Machine-learning estimates, not calculations

Crystal  Symmetry  Case  Theory  Remark  Result
4H-SiC  P6_3mc  Cl–Co complex (Cl_{Si}–Co_{i})  estimated HSE06  -  binding energy of the complex (energy cost of separating the pair) for neutral pair from neutral constituents 2.22 eV
wurtzite AlN  P6_3mc  S interstitial migration, charge state +2  ML-predicted HSE06  -  migration barrier 1.75 eV
β-Si3N4  P6_3/m  As–Be complex (As_{N}–Be_{Si})  estimated HSE06  shallow levels aren't counted  trap level E_t − E_v (-/2-) 3.2 eV
tetragonal SrTiO3  I4/mcm  W on Ti's site next to interstitial vanadium (V, which isn't a vacancy)  estimated HSE06  -  binding energy of the complex (energy cost of separating the pair) for (W_{Ti}-vanadium_{i})^3+ from W_{Ti}^2+ + vanadium_{i}^+ 0.14 eV
sapphire (Al2O3)  -  Ca–I complex (Ca_{Al}–I_{O})  ML-HSE06  -  binding energy of the complex (energy cost of separating the pair) for (Ca_{Al}-I_{O})^+ from Ca_{Al}^0 + I_{O}^+ 1.52 eV
sinoite (Si2N2O)  -  Ag–F complex (Ag_{Si}–F_{i})  estimated HSE06  -  binding energy of the complex (energy cost of separating the pair) for neutral pair from neutral constituents 1.53 eV
InGaZnO4  P2/m  Na–Fe complex (Na_{Ga}–Fe_{i}), alloy with ordered site occupancy  ML-HSE06  -  binding energy of the complex (energy cost of separating the pair) for n-type limit, E_F = E_c 1.14 eV
rutile GeO2  P42/mnm  C on Ge's site next to Y on Ge's site  ML-predicted HSE06  shallow levels aren't counted  trap level E_t − E_v (0/-) 1.08 eV
2H-MoS2  P6_3/mmc  Na–Re complex (Na_{Mo}–Re_{Mo})  ML-HSE06  shallow levels aren't counted  trap level E_t − E_v (0/-) 0.26 eV
rhombohedral YOF  R-3m  vanadium interstitial migration, charge state +2  ML-predicted r²SCAN  -  migration barrier 2.21 eV
h-BN  P63/mmc  La on B's site next to interstitial O  surrogate HSE06  shallow levels aren't counted  trap level E_t − E_v (-/2-) 3.98 eV
hexagonal GaN  -  Zn substituting for Ga next to a vanadium interstitial  estimated HSE06  -  binding energy of the complex (energy cost of separating the pair) for neutral pair from neutral constituents 3.57 eV
zinc-blende GaAs  F-43m  F–La complex (F_{As}–La_{Ga})  ML-HSE06  -  binding energy of the complex (energy cost of separating the pair) for n-type limit, E_F = E_c 1.4 eV
cubic CaF2  -  P–Re complex (P_{F}–Re_{Ca})  ML-HSE06  -  binding energy of the complex (energy cost of separating the pair) for n-type limit, E_F = E_c 0.26 eV
cubic diamond (C)  -  F interstitial next to a vanadium interstitial  ML-predicted HSE06  -  binding energy of the complex (energy cost of separating the pair) for (F_{i}-vanadium_{i})^+ from F_{i}^- + vanadium_{i}^2+ 3.03 eV
α-quartz SiO2  P3221  Li on Si's site next to O on Si's site  ML-HSE06  shallow levels aren't counted  trap level E_t − E_v (2-/3-) 5 eV
zinc-blende GaP  F-43m  Ca interstitial migration, charge state +2  ML-predicted r²SCAN  -  migration barrier 1.44 eV
diamond cubic Si  Fd-3m  Mg on Si's site next to interstitial F  ML-HSE06  -  binding energy of the complex (energy cost of separating the pair) for p-type limit, E_F = E_v 1.54 eV
β-Ga2O3  -  I–Mn complex (I_{O}–Mn_{Ga})  ML-estimated HSE06  shallow levels aren't counted  trap level E_t − E_v (2+/+) 1.2 eV
ordered zinc-blende Si0.5Ge0.5  F-43m  Nb interstitial migration, charge state 0  surrogate HSE06  -  migration barrier 2.02 eV
anatase TiO2  I4_1/amd  vanadium interstitial migration, charge state +2  ML-predicted r²SCAN  -  migration barrier 1.19 eV
zinc-blende ZnTe  F-43m  diffusion of Zn-site Ge via Zn vacancies, charge state 0  ML-estimated HSE06  -  migration barrier 1.76 eV
wurtzite ZnO  P63mc  B on Zn's site next to a vacancy of O  ML-estimated HSE06  -  binding energy of the complex (energy cost of separating the pair) for (B_{Zn}-Vac_{O})^+ from B_{Zn}^+ + Vac_{O}^0 -0.21 eV
bixbyite In2O3  Ia-3  Hf–Na complex (Hf_{In}–Na_{In})  estimated HSE06  -  binding energy of the complex (energy cost of separating the pair) for Fermi level at the host's own trapped hole's level 0.03 eV
rutile SnO2  P4_2/mnm  Cl–Ni complex (Cl_{O}–Ni_{i})  surrogate HSE06  shallow levels aren't counted  trap level E_t − E_v (2+/+) 2.06 eV
monoclinic HfO2  P2_1/c  Hf–H complex (Hf_{O}–H_{i})  estimated HSE06  -  binding energy of the complex (energy cost of separating the pair) for E_F = E_v + E_g/2 0.28 eV
HfZrO4  Pc  N on O's site next to Zn on Hf's site, an ordered alloy  ML-HSE06  shallow levels aren't counted  trap level E_t − E_v (3+/2+) 1.57 eV
zircon (ZrSiO4)  -  Mg–vacancy complex (Mg_{Zr}–Vac_{Si})  ML-estimated HSE06  shallow levels aren't counted  trap depth E_c − E_t (3-/6-) 2.9 eV
zinc-blende CdTe  -  C–S complex (C_{Cd}–S_{Te})  estimated HSE06  -  binding energy of the complex (energy cost of separating the pair) for neutral pair from neutral constituents 0.38 eV
MgO  Fm-3m  Cl migration by the interstitial mechanism, rock-salt, charge +1  surrogate r²SCAN  -  migration barrier 1.47 eV
2H-WSe2  P6_3/mmc  S–Cl complex (S_{Se}–Cl_{i})  surrogate HSE06  -  binding energy of the complex (energy cost of separating the pair) for (S_{Se}-Cl_{i})^+ from S_{Se}^0 + Cl_{i}^+ 0.29 eV
monoclinic ZrO2  -  Sr–Zr complex (Sr_{Zr}–Zr_{i})  estimated HSE06  -  binding energy of the complex (energy cost of separating the pair) for (Sr_{Zr}-Zr_{i})^- from Sr_{Zr}^2- + Zr_{i}^+ 0.86 eV